Estimates for ideal, clean interfaces

Q: What does ML-r2SCAN+rVV10 give for Im-3m Li(110) on C2/c LaNbO4(110) (remark: this method failed a lab check: work of separation)?
A: The interfacial work of separation is 1.17 J m⁻².